Surrogate-model predictions

c-BN, Ta_B-Ta_B complex | ML-estimated HSE06 hybrid DFT | association energy for Ta_B^{0} + Ta_B^{0} → (Ta_B-Ta_B)^{0} (positive if bound) 2.02 eV
wurtzite BeO (P63mc), Ag on Be's site next to F on O's site | surrogate HSE06 hybrid DFT | association energy for E_F at the CBM (positive if bound) 0.23 eV
zinc-blende GaAs (F-43m), Ta on Ga's site next to interstitial C | surrogate HSE06 hybrid DFT (remark: shallow levels aren't counted) | (2+/+) CTL above the VBM 0.3 eV
anatase TiO2 (#141), Cl_i-Cl_O complex | estimated HSE06 hybrid DFT (remark: shallow levels aren't counted) | (8+/4+) CTL below the CBM 2.97 eV